Predictions of a model fitted to DFT for real and hypothetical materials:

| Formula | Symmetry | Functional | Predicted band gap [eV] |
|---|---|---|---|
| SrLa12Sn2TcO24 | P-1 | ML-HSE | 2.3 |
| InAg₃F₆ | P4₂/mcm, tetragonal | ML-HSE | 2.5 |
| Sr₄AgSbS₃ | P6₃/mmc, hexagonal | ML-HSE | 1.1 |
| CuCoIn2Te4 | I-4 | ML-HSE | 1.3 |